ML-r2SCAN+rVV10 predicts that BiCsSn [Pnma] has a F_vib(100 K) of -3.9 meV/atom.

ML-r²SCAN predicts that CuHf5Sn3 [P63/mcm] has a F_vib(100 K) of 16.3 meV/atom.

ML-r²SCAN gives As3C5Cr10Sb2 [P63/mmc] a F_vib(100 K) of 51.7 meV/atom.

ML-r2SCAN+rVV10 gives Sb7ScSe12 [C2/m] a F_vib(100 K) of 13.3 meV/atom.

ML-r²SCAN predicts that InCrSbO6 [P42nm] has a F_vib(100 K) of 70.6 meV/atom.

ML-r²SCAN predicts that In3O6Sc [R-3] has a F_vib(100 K) of 60.7 meV/atom.

ML-r²SCAN gives BaCa2F10HgSr [C2/m] a F_vib(100 K) of 36.6 meV/atom.

ML-r2SCAN+rVV10 gives TlPb2Br5 [P21/c] a F_vib(100 K) of 0.4 meV/atom.

ML-r²SCAN predicts that BaCo2O8RuW [P63] has a F_vib(100 K) of 61.2 meV/atom.

ML-r²SCAN predicts that Ca12FGe4KO26S2 [R-3m] has a F_vib(100 K) of 68.9 meV/atom.

ML-r²SCAN predicts that AsRh [P-1] has a F_vib(100 K) of 27.2 meV/atom.

ML-r2SCAN+rVV10 gives SrCr2Se2S2 [Pnma] a F_vib(100 K) of 33.3 meV/atom.

ML-r²SCAN predicts that NaO2Sc [R-3m] has a F_vib(100 K) of 60.8 meV/atom.

ML-r2SCAN+U predicts that P2PuTe6 [P-31m] has a F_vib(100 K) of 13.8 meV/atom.

ML-r²SCAN predicts that N7PtTi8 [Fm-3m] has a F_vib(100 K) of 67.2 meV/atom.

ML-r²SCAN gives NaNb10Al6In [P-42m] a F_vib(100 K) of 34.9 meV/atom.

ML-r2SCAN+rVV10 predicts that In3S3Sb [Pmn21] has a F_vib(100 K) of 22.2 meV/atom.

ML-r²SCAN predicts that HfS4U2 [C2/m] has a F_vib(100 K) of 28.8 meV/atom.

ML-r²SCAN gives CdIn3MgRu3Sr3 [P1] a F_vib(100 K) of 15.8 meV/atom.

ML-r2SCAN+rVV10 predicts that CaAl4Sb4S [R3m] has a F_vib(100 K) of 31.4 meV/atom.

ML-r²SCAN gives Al2GeN2O3Sr [P212121] a F_vib(100 K) of 80.4 meV/atom.

ML-r²SCAN gives BaGeO9Si3 [P-6c2] a F_vib(100 K) of 90.3 meV/atom.

ML-r²SCAN gives Cu2Ge2Hf3Mn2 [P-1] a F_vib(100 K) of 25.6 meV/atom.

ML-r2SCAN+U predicts that BaCr2F8Mn [C2/m] has a F_vib(100 K) of 40.8 meV/atom.

ML-r²SCAN predicts that F3Sc [P-3c1] has a F_vib(100 K) of 51.9 meV/atom.

ML-r²SCAN gives Cu2Fe2O5Se2Sr3 [P-1] a F_vib(100 K) of 39.1 meV/atom.

ML-r2SCAN+rVV10 predicts that Bi2Cs2Pd [Cmcm] has a F_vib(100 K) of -3.6 meV/atom.

ML-r²SCAN gives Au4Lu [I4/m] a F_vib(100 K) of 5.9 meV/atom.

ML-r2SCAN+U predicts that CaNiO7P2 [P-1] has a F_vib(100 K) of 89.9 meV/atom.

ML-r²SCAN predicts that EuGeAs2S5 [Cccm] has a F_vib(100 K) of 29.6 meV/atom.

ML-r2SCAN+rVV10 predicts that BaLa2Te4 [Pnma] has a F_vib(100 K) of 6.9 meV/atom.

ML-r2SCAN+rVV10 predicts that SnGeSeS [P21/m] has a F_vib(100 K) of 18.9 meV/atom.